Machine-learning estimates, not calculations

We ran ML-estimated r²SCAN+rVV10 on Pnma SrNbO3(101) on Pm-3m YPd3(100) and found that its work of separation (WoS) is 2.7 J m⁻².
When the TiN(001)/WO3(−101) (monoclinic tungsten trioxide structure) interface is calculated with ML-estimated r²SCAN+rVV10 (remark: this method failed a lab check: a work of adhesion's change between two substrates), the interfacial cleavage energy is 1.4 J m⁻².